Neural-network predictions for known or invented materials (not simulated directly).

formula  symmetry  method  density-of-states mass of conduction electrons [mₑ]
triclinic KNaS8Sc10Te8  No. 2  ML-r2SCAN  1.60
triclinic C26H32N6NiO8  No. 2  ML-r²SCAN+rVV10  6.6